Estimated by a model fitted to DFT

LaZn (100) [Pm-3m] covered by CoAl (110) [Pm-3m] by estimated r2SCAN+rVV10 → work of separation 2.86 J/m²
Bi (01-12) [R-3m] covered by HfTe2 (0001) [P-3m1] by estimated r2SCAN+rVV10 → work of separation 0.3 J/m²
CuAl (10-1) [C2/m] covered by YCu5 (10-10) [P6/mmm] by estimated r2SCAN+rVV10 → work of separation 3.25 J/m²
NaYS2 (10-14) [R-3m] covered by Co2Si (100) [Pnma] by estimated r2SCAN+rVV10 (remark: this method failed a lab check: work of separation) → work of separation 1.71 J/m²